These calculated values have been blurred a little, so none is exact

HfO2 (Pca21), Ti on Hf's site next to a vacancy of Hf by approximate hybrid DFT (HSE06) (remark: Ti_Hf–v_Hf can rearrange into a lower defect; v_Hf can rearrange into a lower defect) => complex binding energy ((Ti(Hf)-V(Hf))′′ formed from Ti(Hf)× + V(Hf)′′, > 0 is attractive) 0.78 eV
monoclinic Ga2O3, V(Ga)-Ti(Ga) pair by approximate hybrid DFT (HSE06) (remark: v_Ga can rearrange into a lower defect) => complex binding energy ((Ti(Ga)-V(Ga))′′ formed from Ti(Ga)• + V(Ga)′′′, > 0 is attractive) 1.82 eV
monoclinic ZrO2 (P21/c), interstitial H next to interstitial H by approximate hybrid DFT (HSE06) => complex binding energy (neutral pair from neutral constituents, > 0 is attractive) 2.15 eV
4H-SiC, O(i)-O(i) pair by approximate hybrid DFT (HSE06) (remark: O_i–O_i(+2) can rearrange into a lower defect) => complex binding energy ((O(i)-O(i))•• formed from O(i)• + O(i)•, > 0 is attractive) 1.31 eV